Estimates, from a fitted model

For each compound: ML-estimated lattice constant a [Å]; ML-estimated temperature of fusion [K]; ML-estimated incompressibility [GPa]; ML-estimated atomic volume [Å^3]
YNdAg (space group P-62m), 7.8 1125 51 27.8
LiBiEr (space group P4/nmm), 4.74 1587 54 23.7
K₂Ti(FeO₃)₂ (space group R-3m), 5.06 1501 93 13.79
KCuAs2 (space group P4/nmm), 5.66 887 30.6 24.6
Mn3W3N (space group Fd-3m), 10.5 1934 290 12.25
ZrCd₃N (space group Pm-3m), 4.63 1225 94 17.73
MnB₀.₂₃Zn₀.₇₇ (space group Fd-3m), 8.1 1293 112 12.80
LaB₅.₇Pd₀.₀₀₀₃C₀.₀₂₈₇ (space group Pm-3m), 4.18 2959 174 10.33
HfBi₃ (space group P4/mmm), 4.49 1063 60 28.2
Ge1.8509Tl0.0771Sb1.82Te4.64Pb0.613 (space group P-3m1), 4.32 791 38.1 29.8
Sr₃Y₂H₂O₅ (space group I4/mmm), 4.02 1840 90 15.10
Ba₄Fe₂Se₄I₅ (space group I4/m), 10.5 1251 27.8 34.3
Cu0.27Cr2Cd0.73O4 (space group Fd-3m), 8.8 2017 181 11.03
BOs₂ (space group I4/mcm), 4.86 2397 409 11.42
TiI₄O₁₂ (space group P4₂/n), 10.3 763 38.9 14.67
BaAuP0.85Si0.15 (space group P63/mmc), 4.79 1475 62 25.7